Machine-learning estimates for materials that may not exist.

InSe [P6_3/mmc, no. 194], point defect N_Se, in the growth that favours it most by ML-r2SCAN+rVV10 with HSE06 band edges (remark: further charges may be stable) => energy of defect formation with the Fermi level at the gap centre 2.47 eV
MgY2GeN4 [I-42m, no. 121], point defect V_Mg, in the growth that favours it most by ML-r2SCAN with HSE06 band edges (remark: further charges may be stable) => energy of defect formation with the Fermi level at the gap centre 3.06 eV
GaBSb2 [P-4m2, no. 115], point defect V_Sb, in the growth that favours it most by ML-r2SCAN+rVV10 with HSE06 band edges (remark: further charges may be stable) => energy of defect formation with the Fermi level at the gap centre 2.94 eV
La36Mo5TeO72 [P-1], Mg on La's site by an ML model of the study of a defect (r2SCAN, against HSE06's band edges) (remark: further charges may be stable) => defect formation energy at mid-gap under the most favorable growth conditions 1.45 eV
CdGeP2 [I-42d, no. 122], point defect Al_Ge, in the growth that favours it most by ML-r2SCAN+rVV10 with HSE06 band edges (remark: further charges may be stable) => energy of defect formation with the Fermi level at the gap centre 0.07 eV
CaIn2P2 [P6_3/mmc, no. 194], point defect Ge_P, in the growth that favours it most by ML-r2SCAN with HSE06 band edges (remark: further charges may be stable) => energy of defect formation with the Fermi level at the gap centre -0.09 eV
Ag2ZnGeSe2S2 [Pmn2_1, no. 31], point defect La_Ag, in the growth that favours it most by ML-r2SCAN with HSE06 band edges (remark: further charges may be stable) => energy of defect formation with the Fermi level at the gap centre 2.26 eV
Zr2N2Se [P6_3/mmc, no. 194], point defect Se_N, in the growth that favours it most by ML-r2SCAN with HSE06 band edges (remark: further charges may be stable) => energy of defect formation with the Fermi level at the gap centre 2.46 eV
Zn4V2O9 [P2_1, no. 4], point defect N_O, in the growth that favours it most by ML-r2SCAN with HSE06 band edges (remark: further charges may be stable) => energy of defect formation with the Fermi level at the gap centre 2.70 eV
KCa4(BO3)3 [Ama2, no. 40], point defect Yb_Ca, in the growth that favours it most by ML-r2SCAN with HSE06 band edges (remark: further charges may be stable) => energy of defect formation with the Fermi level at the gap centre -0.04 eV
MgAl2GeN4 [I-42m, no. 121], point defect Cu_i by an ML model of the study of a defect (r2SCAN, against HSE06's band edges) (remark: further charges may be stable) => defect formation energy at mid-gap under the most favorable growth conditions 4.15 eV
Cd4TeSe3 [Pmm2, no. 25], point defect Mn_Cd, in the growth that favours it most by ML-r2SCAN+rVV10 with HSE06 band edges (remark: further charges may be stable) => energy of defect formation with the Fermi level at the gap centre 0.01 eV
AgGaS2 [Pna21], P on S's site, in the growth that favours it most by ML-r2SCAN with HSE06 band edges (remark: further charges may be stable) => energy of defect formation with the Fermi level at the gap centre 0.95 eV
LaYS2F2 [P6_3mc, no. 186], point defect F_i by an ML model of the study of a defect (r2SCAN+rVV10, against HSE06's band edges) (remark: further charges may be stable) => defect formation energy at mid-gap under the most favorable growth conditions 1.43 eV
Ba4MgSi2N6 [Fddd, no. 70], point defect Li_Mg, in the growth that favours it most by ML-r2SCAN with HSE06 band edges (remark: further charges may be stable) => energy of defect formation with the Fermi level at the gap centre 0.71 eV
Ba2Si5N8 [Pmn2_1, no. 31], point defect H_i by an ML model of the study of a defect (r2SCAN, against HSE06's band edges) (remark: further charges may be stable) => defect formation energy at mid-gap under the most favorable growth conditions 1.32 eV